Approximate values: calculated results with some random noise added.

Here the lowest energy found relative to the nearest pair (charge 0, 3.61 Å apart) for the vacancy-Ti pair (VC–TiSi) in 4H-SiC is given by approximate DFT-r2SCAN as 2.19 eV.
Estimated lowest energy found relative to the nearest pair (charge -3, 3.61 Å apart) for the vacancy-F pair (VZr–FO) in monoclinic ZrO$_2$ (remark: F_O–v_Zr can rearrange into a lower defect) (approximate DFT-r2SCAN): about 0.97 eV.
Within the approximate DFT-r2SCAN approximation, the lowest energy found relative to the nearest pair (charge +1, 3.23 Å apart) for the Si-As pair (SiGa–AsN) in wurtzite GaN takes the value 0.40 eV.
In the case of the Re-P pair (ReMo–PS) in 2H-MoS$_2$ (P6$_3$/mmc, No. 194), the lowest energy found relative to the nearest pair (charge 0, 3.98 Å apart) from approximate DFT-r2SCAN is about 0.2 eV.
The table lists the approximate DFT-r2SCAN lowest energy found relative to the nearest pair (charge 0, 3.61 Å apart) for F on O's site next to Ga on Sn's site in rutile SnO2 (P42/mnm) as 0.3 eV.
For the Sn-F pair (SnIn–FO) in bixbyite In$_2$O$_3$, the lowest energy found relative to the nearest pair (charge +2, 4.11 Å apart) at the approximate DFT-r2SCAN level of theory is -0.2 eV.
Modelling F on O's site next to a vacancy of Al in rhombohedral LaAlO3 (R-3c) with approximate DFT-r2SCAN, one finds that the lowest energy found relative to the nearest pair (charge -2, 4.35 Å apart) is 0.60 eV.
Next is the As-Al pair (AsGe–AlGe) in Ge-I, where approximate DFT-r2SCAN puts the lowest energy found relative to the nearest pair (charge 0, 4.71 Å apart) at about 0.40 eV.
According to approximate DFT-r2SCAN, the lowest energy found relative to the nearest pair (charge -2, 4.16 Å apart) for the N-N pair (NO–NO) in zircon (ZrSiO$_4$) equals -0.19 eV.
Based on approximate DFT-r2SCAN, the lowest energy found relative to the nearest pair (charge 0, 4.71 Å apart) for the Sb-B pair (SbGe–BGe) in diamond-cubic Ge is estimated at 0.2 eV.
